Estimates from a network trained on simulations for known or invented materials (not first-principles results)

Crystal & Functional & Film–substrate separation [Å] \\
\hline
Ir(111) in contact with LiTaO3(11−20) & ML-r²SCAN+rVV10 & 1.9 \\